Neural-network predictions for known or invented materials (not calculations):

Calculations on AuC₂SbZr₄ [P6̄m2] with ML-DFT (r2SCAN) yield a Poisson ratio of 0.332.
Calculations on FeGaV [I4mm] with ML-DFT (r2SCAN) yield a Poisson ratio of 0.259.